Rough figures, taken from calculations and perturbed at random.

If approximate r²SCAN is used for substitutional S on the P site at the In0.5Al0.5P/In0.5Ga0.5P(001) interface (0.78×10¹⁴ per cm²), the resulting segregation energy (from the interior of In0.5Ga0.5P) is -0.06 eV.
The approximate r²SCAN segregation energy (from the interior of Ge) for gallium occupying Ge or Si lattice sites at the interface of germanium on (110)-oriented silicon (0.8×10¹⁴ per cm²) is about 0.1 eV.
For the segregation energy (from the interior of AlAs) for substitutional Se on the As site at the AlAs/GaAs(001) interface (1.56×10¹⁴ per cm²), the approximate HSE06 value is 0.06 eV.
Approximate r²SCAN | a substitutional C impurity (Ge or Si site) at the Si0.5Ge0.5-on-Si(110) interface (1.19×10¹⁴ per cm²) (remark: the alloy is an ordered stand-in) | segregation energy (from the interior of Si) | -0.1 eV
[approximate HSE06] The segregation energy (from the interior of Si0.5Ge0.5) for S in place of Ge or Si at the interface of Si0.5Ge0.5 on Si(110) (1.19×10¹⁴ per cm²) (remark: the alloy is an ordered stand-in) is 0.06 eV.
We report the approximate r²SCAN segregation energy (from the interior of In0.5Ga0.5P) for substitutional N on the P site at the In0.5Al0.5P/In0.5Ga0.5P(001) interface (1.55×10¹⁴ per cm²) as about -0.7 eV.
Checked the approximate r²SCAN segregation energy (from the interior of Si) for Na as an interstitial at the interface of Si on Si0.75Ge0.25(001) (0.83×10¹⁴ per cm²) (remark: the alloy is an ordered stand-in) and got -0.17 eV.
Approximate HSE06 predicts the segregation energy (from the interior of Al0.5Ga0.5As) for substitutional O on the As site at the Al0.5Ga0.5As/GaAs(001) interface (1.56×10¹⁴ per cm²) to be 0.04 eV.
Note on In_Al or In_Ga at the AlAs/GaAs(001) interface (0.78×10¹⁴ per cm²): segregation energy (from the interior of AlAs) with approximate r²SCAN is 0.08 eV.
[approximate HSE06] The segregation energy (from the interior of In0.5Al0.5As) for Se_As or Se_P at the In0.5Al0.5As/InP(001) interface (1.43×10¹⁴ per cm²) is about -0.1 eV.
The table lists the approximate r²SCAN segregation energy (from the interior of Si) for interstitial lithium at the interface of Si0.5Ge0.5 grown on (110)-oriented silicon (0.6×10¹⁴ per cm²) (remark: the alloy is an ordered stand-in) as -0.1 eV.
With approximate r²SCAN, the segregation energy (from the interior of Si) for a substitutional Ga impurity (Ge or Si site) at the Si0.5Ge0.5-on-Si(001) interface (0.84×10¹⁴ per cm²) (remark: the alloy is an ordered stand-in) is -0.24 eV.
In the case of N in place of As or P at the interface of In0.5Ga0.5As on InP(001) (1.43×10¹⁴ per cm²), the segregation energy (from the interior of In0.5Ga0.5As) from approximate HSE06 is -0.1 eV.
Question: For Cu_i at the AlN/GaN(0001) heterointerface (2.85×10¹⁴ per cm²), what is the segregation energy (from the interior of AlN) in approximate r²SCAN? Answer: -0.54 eV.
In approximate HSE06, the segregation energy (from the interior of InP) associated with Ga_Al or Ga_In at the In0.5Al0.5As/InP(001) interface (1.43×10¹⁴ per cm²) is -0.01 eV.
